LiH4CS3: ML-estimated volume per atom = 14.67 Å³

CoMn2Ba4O9: ML-estimated volume per atom = 13.90 Å³

Sn2PrSeN6: ML-estimated volume per atom = 14.62 Å³

NaKCuO2: ML-estimated volume per atom = 15.34 Å³

ZnSmKTe3: ML-estimated volume per atom = 33.4 Å³

Ga2H14S5C4N2: ML-estimated volume per atom = 12.13 Å³

Cs3MnO3: ML-estimated volume per atom = 23.8 Å³

PPbFO2: ML-estimated volume per atom = 15.19 Å³

Ga2Mn: ML-estimated volume per atom = 14.74 Å³